Rough figures, taken from calculations and perturbed at random

approximate HSE06 run on wurtzite GaN, C_N-H_i complex finished: binding energy (positive if they attract) (between neutral defects) = 3.91 eV
approximate HSE06 run on monoclinic HfO2 (space group P21/c), extra, interstitial Li atom beside a S atom occupying an O site (remark: some electrons of S_O–Li_i(-1) may be the host's own; some electrons of Li_i(-1) may be the host's own; a level of S_O–Li_i may be missing) finished: association energy for S_O(0) + Li_i(-1) → S_O–Li_i(-1) = 0.23 eV
approximate HSE06 run on 4H-SiC, one Ti atom in place of a host Si atom adjacent to O substituting for C finished: complex binding energy, O_C(0) + Ti_Si(0) → O_C–Ti_Si(0) = 1.34 eV